Rough figures, taken from calculations and perturbed at random

approximate HSE06 run on 4H-SiC, Ga on the Si sublattice and interstitial O side by side finished: binding energy (attraction positive) for Ga_Si(-1) + O_i(+1) → Ga_Si–O_i(0) = 1.42 eV
approximate HSE06 run on corundum (Al2O3), complex of F at an O site and substitutional Ti on the Al sublattice finished: energy released by the reaction F_O(+1) + Ti_Al(+1) → F_O–Ti_Al(+2) = -0.27 eV
approximate HSE06 run on monoclinic HfO2 in P21/c, H_i-H_i pair finished: ε(0/-2) above the valence band maximum = 4.74 eV
approximate HSE06 run on wurtzite AlN, Be on Al's site next to Hf on Al's site finished: binding energy of the pair in charge state -1 = -0.04 eV
approximate HSE06 run on wurtzite GaN, As on N's site next to C on N's site finished: transition level for +3/+2 relative to the VBM = -0.67 eV
approximate HSE06 run on HfZrO4 in Pc, Sr_Hf substitutional defect directly beside F at a site normally held by O, an ordered alloy (remark: the host may rearrange around F_O–Sr_Hf(+2); the host may rearrange around Sr_Hf(+1)) finished: pair binding energy (F_O(+1) + Sr_Hf(+1) → F_O–Sr_Hf(+2)) = 0.58 eV
approximate HSE06 run on α-quartz SiO2, S substituting for O adjacent to a vacancy left by a missing Si atom finished: +2/0 level relative to the VBM = 4.01 eV
approximate HSE06 run on monoclinic ZrO2, Ga substituting Zr and migrating via a Zr vacancy, q = -5 (remark: The guest and the vacancy have formal charges of one sign, so they may repel, and be kept together only by the definition) finished: diffusion barrier (along [0 1 0]) = 2.89 eV